Within ML-r2SCAN+rVV10, RbNaCs$_2$Te$_2$ in P2/c is found to have an electron mass (along c) of 0.3 m_e.
Within ML-r2SCAN+rVV10, CeBr$_2$Cl in Cmcm is found to have an electron mass (along c) of 37 m_e.
Within ML-r2SCAN+rVV10, Cs$_4$Rb$_2$Ti$_3$Cl$_{18}$ in R-3 is found to have an electron mass (along c) of 21 m_e.
YOI (yttrium oxide iodide) in P4/nmm was studied in ML-r2SCAN+rVV10, where its electron mass (along c) equals 5 m_e.
K$_2$Hf$_2$Ge$_2$O$_7$ in P-3m1 was studied in ML-r2SCAN meta-GGA, where its electron mass (along c) equals 1.6 m_e.
Within ML-r2SCAN+rVV10, RbSr$_9$Bi$_3$Te$_7$S in P1 is found to have an electron mass (along c) of 0.5 m_e.
Nb$_2$Si$_6$H$_8$C$_6$O$_5$ in C2/c was studied in ML-r2SCAN+rVV10, where its electron mass (along c) equals 5 m_e.
Within ML-r2SCAN+rVV10, Y3HfAg3Te6Se2 in R-3m is found to have an electron mass (along c) of 1.3 m_e.
Within ML-r2SCAN+U, CaCo$_3$O$_8$ in C2/m is found to have an electron mass (along c) of 16 m_e.
RbMgCrF$_6$ in C2/m was studied in ML-r2SCAN+U, where its electron mass (along c) equals 9 m_e.
Ba$_2$AuH$_5$ in I4mm was studied in ML-r2SCAN meta-GGA, where its electron mass (along c) equals 0.8 m_e.
Within ML-r2SCAN meta-GGA, K$_2$Be$_4$Si$_3$GeO$_{13}$ in P1 is found to have an electron mass (along c) of 0.5 m_e.
Cs$_2$Rb$_2$BeSb$_2$ in R-3m was studied in ML-r2SCAN+rVV10, where its electron mass (along c) equals 0.3 m_e.
CsCaAs in P4/nmm was studied in ML-r2SCAN+rVV10, where its electron mass (along c) equals 0.5 m_e.
Sr$_4$Nb$_2$SiO$_7$ in Pccn was studied in ML-r2SCAN meta-GGA, where its electron mass (along c) equals 1.8 m_e.
Within ML-r2SCAN meta-GGA, Mg$_2$MnTe$_3$ in Pnma is found to have an electron mass (along c) of 3 m_e.
BaLiGeP$_8$ in C2 was studied in ML-r2SCAN meta-GGA, where its electron mass (along c) equals 0.6 m_e.
GeNi(CO)6 in P63/mmc was studied in ML-r2SCAN meta-GGA, where its electron mass (along c) equals 3 m_e.
ScCdH$_{24}$C$_{24}$S$_{12}$ in C222$_1$ was studied in ML-r2SCAN+rVV10, where its electron mass (along c) equals 5 m_e.
Within ML-r2SCAN meta-GGA, CaBeSbH in P3m1 is found to have an electron mass (along c) of 0.8 m_e.
Sr2NbUN5 in Cmc21 was studied in ML-r2SCAN meta-GGA, where its electron mass (along c) equals 12 m_e.
Within ML-r2SCAN meta-GGA, Y$_3$In$_2$AsSe$_9$ in P1 is found to have an electron mass (along c) of 1.1 m_e.
Within ML-r2SCAN meta-GGA, SrTiGe$_3$O$_9$ in C2 is found to have an electron mass (along c) of 2.4 m_e.
K2Cd3F8 in Fdd2 was studied in ML-r2SCAN meta-GGA, where its electron mass (along c) equals 0.6 m_e.